# Properties predicted by machine learning for real and hypothetical materials

Compound  Space group  System  Theory  Ionization potential [eV]
Be15 Cu1 O16 (111)  C222  from the bulk band edges  ML-r²SCAN  5.9
Cl9 Hg1 Mn2 Rb3 (12-31)  P-3m1  from the bulk band edges  ML-HSE06  7.0
Ba3 O7 Th2 (310)  I4cm  from the bulk band edges  ML-r²SCAN  3.8
Na2Al2O(PO4)2  P-1  (001) surface, from the bulk band edges  ML-HSE06  8.6
NaCdPS4  I-4  (121) surface, from the bulk band edges  ML-HSE06  6.9
Ba2 Cu1 O4 Tl1 (100)  Cmcm  from the bulk band edges  ML-r²SCAN  3.3
Cr5 O8 (100)  C2/m  from the bulk band edges  ML-r2SCAN+U  4.7
HfO2  I41/amd  (001) surface, from the bulk band edges  ML-HSE06  8.3
Ba2 F2 Mg1 O2 (110)  I4/mmm  from the bulk band edges  ML-HSE06  5.0
Be4 S1 Se3 (110)  Pmn21  from the bulk band edges  ML-r2SCAN+rVV10  6.2
Al7 Ga1 Sb8 (331)  F-43m  from the bulk band edges  ML-r2SCAN+rVV10  4.9
Li3 N3 U1 (331)  Pm-3m  from the bulk band edges  ML-HSE06  3.7
Ba5 F1 O12 P3 (11-20)  P63/m  from the bulk band edges  ML-HSE06  6.1
Ge1 In1 S3 (20-1)  C2/m  from the bulk band edges  ML-HSE06  5.9
F4 In1 Sb1 (001)  Pnma  from the bulk band edges  ML-r²SCAN  5.7
Cl6 Rb2 Ti1 (331)  Fm-3m  from the bulk band edges  ML-r2SCAN+rVV10  7.3